Machine-learning estimates, not calculations

Q: What does surrogate r²SCAN+rVV10 give for K(100) [Im-3m] deposited on Ni3Se2(10-11) [R32]?
A: The work of separation is 1.09 J/m².

Q: What does surrogate r²SCAN+rVV10 give for FePt(001) [P4/mmm] deposited on Ru(0001) [P63/mmc]?
A: The work of separation is 5.11 J/m².

Q: What does surrogate r²SCAN+rVV10 give for ZnAl2S4(111) [Fd-3m] deposited on CdBr2(0001) [P63mc] [4H polytype]?
A: The work of separation is 0.5 J/m².

Task: estimate the surrogate r²SCAN+rVV10 result for Ba(110) on In2O3(11−20) (corundum structure) (remark: this method failed a lab check: a work of adhesion's change between two substrates).
Answer: work of separation 2.31 J/m²

Task: estimate the surrogate r²SCAN+rVV10 result for FeAl6(111) [Cmcm] deposited on Sr2NI(0001) [R-3m] (remark: this method failed a lab check: work of separation).
Answer: work of separation 0.23 J/m²

Q: What does surrogate r²SCAN+rVV10 give for OsAl2(110) [I4/mmm] deposited on RbHoSe2(10-14) [R-3m]?
A: The work of separation is 1.09 J/m².

Q: What does surrogate r²SCAN+rVV10 give for TbAs(100) [Fm-3m] deposited on Au(111) [Fm-3m]?
A: The work of separation is 1.56 J/m².

Task: estimate the surrogate r²SCAN+rVV10 result for NbGe2(0001) [P6222] deposited on Si(111) [Fd-3m] (remark: this method failed a lab check: work of separation).
Answer: work of separation 2.67 J/m²

Task: estimate the surrogate r²SCAN+rVV10 result for P-6m2 ZrTe(10-11) on P-4m2 AlInAs2(100) [zincblende (110)] (remark: this method failed a lab check: work of separation).
Answer: work of separation 1.57 J/m²

Q: What does surrogate r²SCAN+rVV10 give for Al(100) [Fm-3m] deposited on Rh2P(110) [Fm-3m]?
A: The work of separation is 3.32 J/m².

Task: estimate the surrogate r²SCAN+rVV10 result for Pm-3n Nb3Ge(110) on R-3m RbSmS2(10-14) (remark: this method failed a lab check: work of separation).
Answer: work of separation 1.73 J/m²

Q: What does surrogate r²SCAN+rVV10 give for Mg(0001) [P63/mmc] deposited on NiAs(10-11) [P63/mmc]?
A: The work of separation is 1.99 J/m².

Task: estimate the surrogate r²SCAN+rVV10 result for CuS2(100) [Pa-3] deposited on LaPt2(110) [Fd-3m].
Answer: work of separation 2.15 J/m²

Q: What does surrogate r²SCAN+rVV10 give for NdSe2(100) [P21/c] deposited on BaTiO3(110) [P4mm]?
A: The work of separation is 1.08 J/m².

Q: What does surrogate r²SCAN+rVV10 give for F-43m SiC(110) on R-3m RbLuS2(10-14)?
A: The work of separation is 1.29 J/m².

Q: What does surrogate r²SCAN+rVV10 give for WO3(001) [P4/nmm] deposited on HfO2(100) [P42/nmc]?
A: The work of separation is 0.6 J/m².